* Rb2Mg3Tl4Pb3Cl18 (space group I-4): ML-r²SCAN+U+rVV10 valence-band hole effective mass 3.0 m₀
* KNdZnTe3 (space group Cmcm): ML-r²SCAN+rVV10 valence-band hole effective mass 0.5 m₀
* monoclinic As2 Au3 F18 (space group No. 14): ML-r²SCAN+rVV10, averaged at 300 K average effective mass of holes 25 m₀
* trigonal Na1 O6 Sb1 Se1 (space group No. 163): ML-r2SCAN valence-band hole effective mass 9 m₀
* CuFeO3 (space group C2/m): ML-r²SCAN+U valence-band hole effective mass 2.7 m₀
* C28H28Br2NiO2S4 (space group P-1): ML-r²SCAN+rVV10 valence-band hole effective mass 14 m₀
* orthorhombic Er2 K3 O21 P6 Tm1 (space group No. 61): ML-r2SCAN valence-band hole effective mass 26 m₀
* monoclinic Mo1 O5 Sn1 (space group No. 15): ML-r²SCAN+rVV10, averaged at 300 K average effective mass of holes 2.8 m₀
* orthorhombic Au1 Cu1 Ge2 Rb4 (space group No. 39): ML-r²SCAN+rVV10 valence-band hole effective mass 1.8 m₀
* C10H9N3OS (space group P-1): ML-r²SCAN+rVV10 valence-band hole effective mass 8 m₀
* orthorhombic As2 Bi2 Ga2 In1 Rb3 (space group No. 64): ML-r²SCAN+rVV10 valence-band hole effective mass 0.4 m₀
* monoclinic As3 Fe3 Na1 O12 (space group No. 15): ML-r²SCAN+U valence-band hole effective mass 18 m₀